Every entry in this file is a machine-learned estimate of what the listed functional would return, not a calculated or measured result. Some random noise has been added.

The ML-predicted DFT-r2SCAN data give the interfacial work of separation for the Cd(0001)/NiGe(111) boundary decorated with 12.3 S atoms per square nanometre (remark: not checked against measurements) as 0.84 J/m².
Applied to the Au(111)/SrO-terminated SrTiO3(001) stack with an amount of H equivalent to 1/4 ML between the layers (remark: this method failed a lab check: a work of adhesion's change between two substrates), ML-predicted r2SCAN+rVV10 gives the relaxed work of separation (cost per unit area of detaching the film, with the impurity on the more favourable face) as 0.89 J/m².
Estimated interfacial work of separation for TiAl(101) on BeAl2O4(101) with F at an areal density of 11.5 nm^-2 where the two meet (remark: this method failed a lab check: a work of adhesion's change between two substrates) (ML-predicted r2SCAN+rVV10): about 0.8 J/m².
Going by ML-predicted r2SCAN+rVV10, the relaxed work of separation (cost per unit area of detaching the film, with the impurity on the more favourable face) for the Ir(111)/RuO2(110) stack with 11.5 atoms of O per square nanometre between the layers (remark: this method has passed no lab check, and failed one on pairs that react) should be about 0.7 J/m².
The ML-predicted r2SCAN+rVV10 number for the work of separation (relaxed separated slabs minus the joined interface, per unit area, with the impurity on its preferred side) of Rh(111)/baddeleyite-structured HfO2(001) with Cl at 12.6 atoms per nm² between film and substrate (remark: this method failed a lab check: a work of adhesion's change between two substrates) is 1.1 J/m².
The ML-predicted r2SCAN+rVV10 value of the relaxed separation energy per unit area for a layer of TiN(001) on a substrate of RuSi(110) with N at a coverage of 1/3 ML sandwiched between them (remark: this method has passed no lab check, and failed one on pairs that react) is about 2.04 J/m².
At the ML-predicted r2SCAN+rVV10 level, the work of adhesion (energy per area to part the interface into relaxed surfaces, leaving the impurity where the energy is lower) for AgMg(110)/bixbyite-structured In2O3(110) with 3.4e14 atoms/cm² of S between film and substrate (remark: this method failed a lab check: a work of adhesion's change between two substrates) is 1.9 J/m².
